Ge2Te3 (P2/m) by ML-r²SCAN -> intrinsic resistivity at 300 K 65 μΩ·cm
CeIn6Sn3H3Pd (R3m, rhombohedral) by ML-PBEsol + SOC -> intrinsic resistivity at 300 K 47 μΩ·cm
Ba2Ru9B6 (barium ruthenium boride) (P6/mmm, hexagonal) by ML-r²SCAN -> intrinsic resistivity at 300 K 45 μΩ·cm
AgZrS2 (silver zirconium sulfide) (R-3m, rhombohedral) by ML-r²SCAN -> intrinsic resistivity at 300 K 74 μΩ·cm
Ba-Pd-Bi compound BaPd2Bi (Pmmn, orthorhombic) by ML-r²SCAN -> intrinsic resistivity at 300 K 40 μΩ·cm
Ag-Sn compound Ag8Sn3 (C2/m, monoclinic) by ML-r²SCAN -> intrinsic resistivity at 300 K 14 μΩ·cm
PrCu3B2 (praseodymium copper boride) (P6/mmm, hexagonal) by ML-r²SCAN -> intrinsic resistivity at 300 K 28 μΩ·cm
Sr3YCr2Pt6 (P-6m2) by ML-r²SCAN -> intrinsic resistivity at 300 K 50 μΩ·cm
MgAu2Zn4 (P4/m) by ML-r²SCAN -> intrinsic resistivity at 300 K 11 μΩ·cm
Sc2MgC (P63/mmc) by ML-r²SCAN -> intrinsic resistivity at 300 K 27 μΩ·cm
Th2CuNiP2O2 (C2/m) by ML-r²SCAN -> intrinsic resistivity at 300 K 55 μΩ·cm
Sr-Pd-In compound SrPdIn4 (Cmcm, orthorhombic) by ML-r²SCAN -> intrinsic resistivity at 300 K 19 μΩ·cm
Hf3N2 (hafnium nitride) (P-3m1, trigonal) by ML-r²SCAN -> intrinsic resistivity at 300 K 37 μΩ·cm
Ca-Pt-In compound Ca2Pt3In5 (Cmc21, orthorhombic) by ML-r²SCAN -> intrinsic resistivity at 300 K 35 μΩ·cm
Ca8Al (I4/mmm) by ML-PBEsol + SOC -> intrinsic resistivity at 300 K 27 μΩ·cm
MnNi2Ge3 (manganese nickel germanide) (Pmma, orthorhombic) by ML-r²SCAN -> intrinsic resistivity at 300 K 29 μΩ·cm